Machine-learning estimates, not calculations

## o-HfO2 (space group Pca21), complex of a Lu_Hf substitution and Ta on the Hf site
ML-HSE06 results
remark: shallow levels aren't counted
location of ε(-5/-6) above the valence band edge: 5.83 eV